Output of a DFT surrogate for known or invented materials.

Calculations on Cs₂Na₂LiTe₄ in C2/m, #12 with ML-r²SCAN with spin–orbit coupling yield a conduction spin splitting of 0 meV. Calculations on K₂NiP₂ in Cmcm, #63 with ML-r²SCAN with spin–orbit coupling yield a conduction spin splitting of 0 meV. Calculations on RbNa₂Tl₃I₆ in C2/m, #12 with ML-r²SCAN with spin–orbit coupling yield a conduction spin splitting of 0 meV. Calculations on K₃Bi₂ScSe₆ in C2/m, #12 with ML-r²SCAN with spin–orbit coupling yield a conduction spin splitting of 0 meV. Calculations on Rb2Hf(PO4)2 in P-3 with ML-r²SCAN with spin–orbit coupling yield a conduction spin splitting of 0 meV. With ML-r²SCAN with spin–orbit coupling, we obtain for MgV₂Co₃Sb₃ in Cc, #9 a conduction spin splitting of 0 meV. Calculations on MgCd₁₀Hg₂Se₇S₆ in P2, #3 with ML-r²SCAN with spin–orbit coupling yield a conduction spin splitting of 0 meV. With ML-r²SCAN with spin–orbit coupling, we obtain for CsRbSe in P4/nmm, #129 a conduction spin splitting of 0 meV. Calculations on NaIF6 in Fm-3m with ML-r²SCAN with spin–orbit coupling yield a conduction spin splitting of 0 meV. With ML-r²SCAN with spin–orbit coupling, we obtain for RbTi₄PoP₅O₂₃ in P2₁/c, #14 a conduction spin splitting of 0 meV. With ML-r²SCAN with spin–orbit coupling, we obtain for C₁₈H₂₂Cl₄Mg₂S₂ in P1̄, #2 a conduction spin splitting of 0 meV. With ML-r²SCAN with spin–orbit coupling, we obtain for FrK₂TaTe₄ in I4̄2m, #121 a conduction spin splitting of 0 meV.